ML-r2SCAN with spin–orbit coupling gives Cs8Na3AgP4F24 [Fm-3m, no. 225] a CB spin splitting of 0 meV.